Surrogate-model predictions

P63/mmc Mg(10-10) on Fm-3m Ir(110) / ML-r2SCAN+rVV10 / work of separation W_sep 4.2 J m⁻²
SnO(001) [P4/nmm]/CaO(100) [Fm-3m] interface / ML-r2SCAN+rVV10 / work of separation W_sep 0.31 J m⁻²
LiGa(100) [Fd-3m]/RbLaS2(10-14) [R-3m] interface / ML-r2SCAN+rVV10 (remark: this method failed a lab check: work of separation) / work of separation W_sep 0.79 J m⁻²
Fm-3m Pd(110) on P-6m2 NbN(10-12) / ML-r2SCAN+rVV10 / work of separation W_sep 4.88 J m⁻²
NaLuS2(0001) [R-3m]/HfSe2(0001) [P-3m1] interface / ML-r2SCAN+rVV10 / work of separation W_sep 0.41 J m⁻²
ZnFe2O4(110) [Fd-3m]/RbO(001) [Immm] interface / ML-r2SCAN+rVV10 / work of separation W_sep 0.85 J m⁻²
Hf5Si3(0001) [P63/mcm]/TaNi2(110) [I4/mmm] interface / ML-r2SCAN+rVV10 / work of separation W_sep 4.47 J m⁻²
CaTe(100) [Fm-3m]/Ca2PI(0001) [R-3m] interface / ML-r2SCAN+rVV10 / work of separation W_sep 0.19 J m⁻²
Sr2Si(001) [Pnma]/PtS2(0001) [P-3m1] interface / ML-r2SCAN+rVV10 / work of separation W_sep 1.07 J m⁻²
Fm-3m Co2MnSi(110) on Fm-3m PtSn2(111) / ML-r2SCAN+rVV10 / work of separation W_sep 2.06 J m⁻²
ThNi2(0001) [P6/mmm]/MoO2(001) [P42/mnm] interface / ML-r2SCAN+rVV10 / work of separation W_sep 2.7 J m⁻²
Fm-3m BaF2(111) on P63/mmc Li3As(10-10) / ML-r2SCAN+rVV10 / work of separation W_sep 0.85 J m⁻²
Nb3Sn(111) [Pm-3n]/Bi2O2S(110) [Pnnm] interface / ML-r2SCAN+rVV10 (remark: this method failed a lab check: work of separation) / work of separation W_sep 2.76 J m⁻²
P4/mcc NbTe4(100) on P-62m Pd2Ge(10-10) / ML-r2SCAN+rVV10 / work of separation W_sep 1.44 J m⁻²
Nb3B2(111) [P4/mbm]/Ni2B(110) [I4/mcm] interface / ML-r2SCAN+rVV10 / work of separation W_sep 4.85 J m⁻²
TiAl(101)/NaF(110) (rock salt type) interface / ML-r2SCAN+rVV10 (remark: this method failed a lab check: a work of adhesion's change between two substrates) / work of separation W_sep 0.77 J m⁻²